Rough figures, taken from calculations and perturbed at random.

In approximate HSE06, the pairing energy (energy released on pairing) for Ge_Al′ + Va_N′′ + e⁻ → (Ge_Al-Va_N)′′′′ associated with Ge on Al's site next to a vacancy of N in wurtzite AlN (P63mc) (remark: Ge_Al–v_N(-4) may not be converged) is about 3.54 eV.
[approximate PBE0] The pairing energy (energy released on pairing) for N_O^{••••} + Ti_Ga^{•} → (N_O-Ti_Ga)^{•••••} for the nitrogen-titanium pair (NO–TiGa) in β-gallium oxide (No. 12) (remark: N_O–Ti_Ga(+5) may not be converged; the host may rearrange around N_O–Ti_Ga(+5)) is -2.06 eV.
When the carbon-hydrogen pair (C_Si–H_i) in diamond cubic silicon (No. 227) is treated with approximate HSE06, the pairing energy (energy released on pairing) for C_Si^{×} + H_i^{•} → (C_Si-H_i)^{•} is 0.98 eV.
The entry for the phosphorus-vacancy pair (PSi–VO) in hafnon (hafnium silicate) records the approximate r²SCAN pairing energy (energy released on pairing) for P_Si′ + Va_O′′ → (P_Si-Va_O)′′′ as about 2.69 eV.
For the pairing energy (energy released on pairing) for Va_In′′ + Va_O^{••} → (Va_In-Va_O)^{×} for an indium–oxygen divacancy (VIn–VO) in IGZO (InGaZnO4) (No. 10, ordered alloy phase), the approximate PBE0 value is about 2.42 eV.
For S on O's site next to interstitial Li in monoclinic HfO2 (P21/c) (remark: a level of S_O–Li_i may be missing), the pairing energy (energy released on pairing) for S_O^{••} + Li_i^{•} → (S_O-Li_i)^{•••} at the approximate r²SCAN level of theory is -0.31 eV.
The approximate PBE0 prediction for the pairing energy (energy released on pairing) for Al_Hf^{×} + Ca_Hf^{×} → (Al_Hf-Ca_Hf)^{×} of Al on Hf's site next to Ca on Hf's site in monoclinic HfO2 (P21/c) (remark: the host may rearrange around Al_Hf–Ca_Hf(0); the host may rearrange around Ca_Hf(0)) is 1.27 eV.
Within the approximate HSE06 approximation, the pairing energy (energy released on pairing) for Al_Si′ + Na_i^{•} → (Al_Si-Na_i)^{×} for the aluminum-sodium pair (Al_Si–Na_i) in α-quartz silica takes the value about 1.1 eV.
Method: approximate r²SCAN; property: pairing energy (energy released on pairing) for Mg_Ti′′ + Y_Ti′ → (Mg_Ti-Y_Ti)′′′; structure: the magnesium-yttrium pair (MgTi–YTi) in anatase (titanium dioxide); value: -0.45 eV.
